Surrogate-model predictions

WP₂(010)/trigonal La₂O₃(0001) interface by estimated r²SCAN+rVV10 (remark: this method failed a lab check: work of separation) → work of separation 0.76 J m-2
P4/mmm MnAl(001) on Pm-3m ThTe(111) by estimated r²SCAN+rVV10 → work of separation 2.45 J m-2
NbB(010)/ZnF₂(100) interface by estimated r²SCAN+rVV10 (remark: this method failed a lab check: work of separation) → work of separation 2.49 J m-2
hexagonal Si₃N₄(112̄0)/LiAlGe(110) interface by estimated r²SCAN+rVV10 → work of separation 1.98 J m-2